Learned estimates of DFT results for known or invented materials (not first-principles results):

## AlP$_{0.75}$As$_{0.25}$/Ga$_{0.0625}$Al$_{0.9375}$As heterostructure on GaP(001)
ML-HSE06 with spin–orbit coupling results
remark: this method failed a lab check
hole barrier from the first layer into the second: -0.53 eV